Estimated by a model fitted to DFT

film of cubic Ag(100) on TaN(10-11) (P-62m); ML-predicted r2SCAN+rVV10; work of separation 2.01 J/m²
Cmcm TiSi2(010) on Fm-3m InTe(110); ML-predicted r2SCAN+rVV10; work of separation 1.7 J/m²
film of rhombohedral GeTe(11-20) on cubic BaZrO3(110); ML-predicted r2SCAN+rVV10; work of separation 1.01 J/m²
film of trigonal Te(10-10) on cubic Xe(110); ML-predicted r2SCAN+rVV10; work of separation 0.17 J/m²
P6/mmm LaGa2(0001) on Pm-3m YZn(100); ML-predicted r2SCAN+rVV10; work of separation 3.19 J/m²
P4/mmm K2PdCl4(001) on Ibam Ba2ZnSb2(010); ML-predicted r2SCAN+rVV10; work of separation 0.47 J/m²
film of trigonal HfS2(0001) on tetragonal BaO2(001); ML-predicted r2SCAN+rVV10; work of separation 0.37 J/m²
film of rhombohedral Pt2Te3(0001) on orthorhombic BaCl2(100); ML-predicted r2SCAN+rVV10 (remark: this method failed a lab check: work of separation); work of separation 0.21 J/m²
Ce(111) on MoB2(01−12) (rhombohedral MoB2 structure); ML-predicted r2SCAN+rVV10 (remark: this method has passed no lab check, and failed one on pairs that react); work of separation 3.66 J/m²
film of hexagonal Co(0001) on hexagonal TaGe2(0001); ML-predicted r2SCAN+rVV10; work of separation 3.79 J/m²
film of cubic RuS2(100) on tetragonal XeF2(101); ML-predicted r2SCAN+rVV10; work of separation 0.87 J/m²
film of monoclinic Ga2Se3(010) on orthorhombic Sb2S3(101); ML-predicted r2SCAN+rVV10; work of separation 0.31 J/m²